Machine-learning estimates, not calculations

estimated r2SCAN+rVV10 gives a V6C5(0001) [P3_112]/In(101) [I4/mmm] junction an interface separation energy of 2.2 J m-2.